Machine-learning estimates for real and hypothetical materials (not first-principles results)

ordered Ga₀.₇₅Al₀.₂₅P (P4̄3m) was studied in ML-r²SCAN, where its average linear thermal expansion coefficient at 300 K equals 4.8 ppm/K.
FeZn (P4/mmm) was studied in ML-r²SCAN, where its average linear thermal expansion coefficient at 300 K equals 14.8 ppm/K.
Within ML-r2SCAN, quasi-harmonic to first order, GdTm₆Hf₆S₁₀ (Pmmn) is found to have a mean linear thermal expansion coefficient at 300 K from r2SCAN of 8.9 ppm/K.
Within ML-r2SCAN, quasi-harmonic to first order, Mg₂Ni₃O₈ (C2/m) is found to have a mean linear thermal expansion coefficient at 300 K from r2SCAN of 6.1 ppm/K.
Within ML-r²SCAN, V₃Ru (Pm3̄n) is found to have an average linear thermal expansion coefficient at 300 K of 6.1 ppm/K.
Within ML-r2SCAN, quasi-harmonic to first order, SrMn₂As₂ (P3̄m1) is found to have a mean linear thermal expansion coefficient at 300 K from r2SCAN of 12.3 ppm/K.
Within ML-r2SCAN, quasi-harmonic to first order, Li₂NpGe₂ (I4/mmm) is found to have a mean linear thermal expansion coefficient at 300 K from r2SCAN of 18.4 ppm/K.
Within ML-r2SCAN, quasi-harmonic to first order, ScRuC3 (I4mm) is found to have a mean linear thermal expansion coefficient at 300 K from r2SCAN of 7.5 ppm/K.
Within ML-r2SCAN, quasi-harmonic to first order, Sr₂RuSi (Amm2) is found to have a mean linear thermal expansion coefficient at 300 K from r2SCAN of 12.7 ppm/K.
α-calcium difluoride was studied in ML-r2SCAN, quasi-harmonic to first order, where its mean linear thermal expansion coefficient at 300 K from r2SCAN equals 18.4 ppm/K.
Within ML-r²SCAN, ordered CsKZrZn₀.₅Cd₀.₅S₄ (Cm) is found to have an average linear thermal expansion coefficient at 300 K of 19.1 ppm/K.
Within ML-r2SCAN, quasi-harmonic to first order, Ta3Pd (R-3) is found to have a mean linear thermal expansion coefficient at 300 K from r2SCAN of 6.5 ppm/K.
Within ML-r2SCAN, quasi-harmonic to first order, Ba3Sn2O7 (I4/mmm) is found to have a mean linear thermal expansion coefficient at 300 K from r2SCAN of 9.4 ppm/K.
GaBaO₃ (Imma) was studied in ML-r2SCAN, quasi-harmonic to first order, where its mean linear thermal expansion coefficient at 300 K from r2SCAN equals 13.4 ppm/K.
Na₄LaCe₃S₈ (R3̄m) was studied in ML-r2SCAN+rVV10, where its average linear thermal expansion coefficient at 300 K equals 16.8 ppm/K.
Ca₆Ru₇Pt₁₆ (Fm3̄m) was studied in ML-r²SCAN, where its average linear thermal expansion coefficient at 300 K equals 9.3 ppm/K.
Within ML-r2SCAN+rVV10, CuGa2AsTe2 (I-4m2) is found to have an average linear thermal expansion coefficient at 300 K of 8.0 ppm/K.
Within ML-r2SCAN, quasi-harmonic to first order, VWSi₂ (Pmn2₁) is found to have a mean linear thermal expansion coefficient at 300 K from r2SCAN of 6.8 ppm/K.
Li₄CaAl₂ (I4/mmm) was studied in ML-r2SCAN, quasi-harmonic to first order, where its mean linear thermal expansion coefficient at 300 K from r2SCAN equals 27.8 ppm/K.
Within ML-r2SCAN, quasi-harmonic to first order, Ga2Fe9Si3B2 (P42/n) is found to have a mean linear thermal expansion coefficient at 300 K from r2SCAN of 11.0 ppm/K.
Within ML-r²SCAN, NiCr₂S₄ (C2/m) is found to have an average linear thermal expansion coefficient at 300 K of 11.3 ppm/K.
SrTi4O9 (Pmmn) was studied in ML-r2SCAN, quasi-harmonic to first order, where its mean linear thermal expansion coefficient at 300 K from r2SCAN equals 7.6 ppm/K.
RaBiO₂Cl (I4mm) was studied in ML-r2SCAN+rVV10, quasi-harmonic to first order, where its mean linear thermal expansion coefficient at 300 K from r2SCAN equals 17.7 ppm/K.
Within ML-r2SCAN, quasi-harmonic to first order, Ir3Bi2S2 (C2/m) is found to have a mean linear thermal expansion coefficient at 300 K from r2SCAN of 10.4 ppm/K.